Surrogate-model predictions

AlN, Ag(Al)–Cl(N) center / estimated HSE06 / pairing energy (neutral pair from neutral constituents, energy released on pairing): 9.06 eV